{"formula": "Rb₂KLuCl₆", "sg": "Fm3̄m, No. 225", "xc": "ML-r2SCAN and r2SCAN+rVV10", "electronic permittivity": 2.47}
{"formula": "YCdInS₄", "sg": "Imma, No. 74", "xc": "ML-HSE06", "electronic permittivity": 5.73}
{"formula": "Ba₂CrWO₆", "sg": "I4/mmm, No. 139", "xc": "ML-HSE06", "electronic permittivity": 4.87}
{"formula": "CuNbO3", "sg": "R-3", "xc": "ML-r2SCANh", "electronic permittivity": 7.04}
{"formula": "Ir2F5", "sg": "C2/c", "xc": "ML-r2SCAN+U and HSE06", "electronic permittivity": 4.54}
{"formula": "Mg₁₁SnTe₈Se₄", "sg": "P1, No. 1", "xc": "ML-r2SCAN", "electronic permittivity by r2SCAN": 5.31}
{"formula": "Ba4SiP4", "sg": "P-421c", "xc": "ML-r2SCAN", "electronic permittivity": 7.96}
{"formula": "MgIn2Te4", "sg": "I-4", "xc": "ML-HSE06", "electronic permittivity": 7.27}